Estimates, from a fitted model

For each compound: ML-estimated bandgap [eV]; ML-estimated Debye temperature θ_D [kelvins]
MgAg0.25Na0.75Sb3O9 | 3.5 510
Hg3AgVS6 | 1.5 163
MgZn0.9Te2Hg0.1 | 2.4 200
LiAl3H6Se2O14 | 6.0 569
Ce0.99La0.01O2 | 3.2 454
Ce1.08Mn6.92O12 | 1.2 516
KTi4VO11 | 2.6 504
AgBi0.8Sb0.2Te2 | 0.24 161
Ag1.19Ba6Sn5.81S16 | 1.8 224
C4H19Cs19Hg7O4Se19 | 2.2 117
Y2EuO4 | 2.7 420
K3Nb2FSe11 | 1.6 168
Al5AgTe8 | 1.9 202
Ti2Cl7 | 2.4 180
Te2PtC2 | 0.9 178
Sn0.4In0.6Bi2Te4 | 0.26 151
orthorhombic MnBiS2F [Pnma, No. 62] | 1.5 236
GdPrS3 | 2.1 280
TaCu2.1Tl0.9Se4 | 2.0 166
La0.17Gd0.83FeO3 | 2.2 474
Li3Ta6PO19 | 4.2 448
Bi2Zr1.84Y0.16O5S2 | 2.1 312
AsFeO3 | 2.2 378
Mn0.9Fe0.1O | 3.4 491